Estimates from a network trained on simulations for materials that may not exist:

Task: estimate the ML-r2SCAN+rVV10 with HSE06 band edges result for the fcc Au(111)/rhombohedral LaAlO$_3$(10-14) interface (remark: this method failed a lab check).
Answer: electron barrier 2.06 eV

Task: estimate the ML-r2SCAN+rVV10 with HSE06 band edges result for the tetragonal Ta$_2$B(001)/defect chalcopyrite ZnAl$_2$Se$_4$(100) interface (remark: this method failed a lab check).
Answer: electron barrier 1.81 eV

Q: What does ML-r2SCAN+rVV10 with HSE06 band edges give for the cubic YSe(100)/cubic GaSb(111)B interface, coincidence cell 2 (remark: this method failed a lab check)?
A: The electron barrier is 0.51 eV.

Task: estimate the ML-r2SCAN+rVV10 with HSE06 band edges result for the cubic LaSn$_3$(110)/rhombohedral GeTe(11-20) interface (remark: this method failed a lab check).
Answer: electron barrier 0.45 eV

Q: What does ML-r2SCAN+rVV10 with HSE06 band edges give for the C15 YPt$_2$(100)/rhombohedral InGaZnO$_4$(11-20) interface (remark: this method failed a lab check)?
A: The electron barrier is -0.01 eV.

Q: What does ML-r2SCAN+rVV10 with HSE06 band edges give for the cubic CoSi(111)/cubic MnO(100) interface (remark: this method failed a lab check)?
A: The electron barrier is 1.18 eV.

Task: estimate the ML-r2SCAN+rVV10 with HSE06 band edges result for P63/mmc NbSe2(0001) on R-3m AgScO2(01-12) (remark: this method failed a lab check).
Answer: electron barrier 2.79 eV

Task: estimate the ML-r2SCAN+rVV10 with HSE06 band edges result for the monoclinic Ta$_2$Te$_3$(20-1)/cubic NaCl(100) interface (remark: this method failed a lab check).
Answer: electron barrier 3.93 eV